None of the values below was calculated or measured; each is a machine-learned estimate of what the named method would yield. Some random noise has been added.

This section concerns a cluster of one In and three Sb substituted next to a vacancy in Si (remark: all defects neutral), whose cumulative binding energy in ML-predicted HSE06 is 5.96 eV.
Checked the ML-predicted HSE06 pair stabilization energy (energy saved by combining two neutral defects into a neutral complex) for a pair of adjacent defects in Si (Fd-3m) comprising the Al_Si substitutional defect and the Li-on-Si substitution and got about 1.6 eV.
The ML-predicted HSE06 functional places the pair dissociation energy (energy needed to split the neutral pair into isolated neutral defects) for the P_Si substitutional defect and Ba substituting for Si in adjacent positions in the silicon lattice at 2.1 eV.
Density functional theory with ML-predicted HSE06 puts the pairing energy (isolated neutral defects minus neutral pair, positive if bound) for a defect pair in SiGe, ordered as zinc blende (the real alloy is random) with one O atom in an interstitial position next to a single O atom replacing Ge at about 2.8 eV.
Using ML-predicted HSE06, we find that the defect-defect binding energy for the first-neighbour pair formed by Co at a site normally held by Si and Be at a site normally held by Ge in SiGe (F-43m) (remark: all defects neutral) is 0.2 eV.
For reference, the ML-predicted HSE06 total complex binding energy (summed formation energies of the neutral constituents minus that of the neutral cluster) for the dopant-decorated vacancy Sn3GaV in Si is 4.1 eV.
What does ML-predicted HSE06 give for the capture energy (drop in energy on adding one neutral interstitial to the neutral cluster) of the Mo_i defect added to the vacancy-centred MgV cluster in Si? 2.8 eV.
Q: What is the ML-predicted HSE06 neutral complex binding energy for Cu on the Si sublattice and Fe at an interstitial site side by side in SiGe, ordered as zinc blende (the real alloy is random)? A: 1.78 eV.
Estimated total binding energy (fully separated minus clustered, neutral charge states throughout) for a vacancy decorated with one C and two Ge on adjacent substitutional sites in Si (Fd-3m) (ML-predicted HSE06): 1.24 eV.
